Neural-network predictions for real and hypothetical materials

Task: estimate the ML-r2SCAN+rVV10 result for Rb$_{3}$K$_{5}$Cl$_{8}$ (R$\bar{3}$m, no. 166).
Answer: hole mass (in the ab plane) 3.6 m_e

Task: estimate the ML-r2SCAN with HSE06's shift result for a-Ga$_{0.4}$Ge$_{0.31}$Al$_{0.29}$O$_{1.66}$ (remark: a learned potential made the glass; this method failed a lab check).
Answer: refractive index at 633 nm 1.783

Q: What does ML-r2SCAN+rVV10 give for NaSnSb$_{4}$Te$_{4}$Cl (P$\bar{6}$m2, no. 187)?
A: The Poisson ratio is 0.277.

Q: What does ML-DFT (r2SCAN) give for La$_{2}$Rh$_{4}$Bi$_{3}$ (Cmce, no. 64)?
A: The interband ε2 (2 eV) is 17.7.

Task: estimate the ML-r2SCAN+rVV10 result for AgYGeTe$_{4}$ (I$\bar{4}$, no. 82).
Answer: Debye temperature 161 K

Q: What does ML-DFT (r2SCAN) give for Sr2Ni5Cu5 (Pmmm)?
A: The interband ε2 (3 eV) is 10.5.

Task: estimate the ML-r2SCAN+rVV10 result for Li$_{2}$Ba$_{2}$AsP (P$\bar{6}$m2, no. 187).
Answer: predicted least direct gap slope with log volume 0.79 eV

Task: estimate the ML-DFT (r2SCAN) result for Ca$_{6}$SnO$_{8}$ (Fm$\bar{3}$m, no. 225).
Answer: vibrational free energy (298 K) 33 meV/atom

Q: What does ML-r2SCAN+rVV10 and r2SCAN give for Ag2CdGeOS3 (Cm)?
A: The largest thickness coupling k2 is 3.20 %.

Q: What does ML-DFT (r2SCAN) give for LaAs$_{3}$O$_{9}$ (Cc, no. 9)?
A: The density is 4.04 g/cm³.

Task: estimate the ML-DFT (r2SCAN) result for Sc4Al7Ag2Ge8Ir4 (P21/m).
Answer: cohesive energy 4.85 eV/atom

Task: estimate the ML-DFT (r2SCAN) result for La$_{6}$Au$_{7}$ (R$\bar{3}$m, no. 166).
Answer: elastic constant (C33) 90 GPa